Estimates from a network trained on simulations for possibly hypothetical materials (not calculations):

When V3NiP2 in Pmc21 is calculated with ML-r²SCAN, the interband ε2 (0.5 eV) is 70.
When tetragonal Ra4Al2Co28Sn in P4/nbm is calculated with ML-r²SCAN, the sunlight absorbed by an opaque piece is 38.2 %.
When Lu6Mg26C31 in Pm-3m is calculated with ML-r²SCAN, the cohesive energy is 4.95 eV/atom.
We ran ML-r²SCAN on orthorhombic Hf7CdFe3PtPb4O24 in Pbca and found that its Young's modulus is 178 GPa.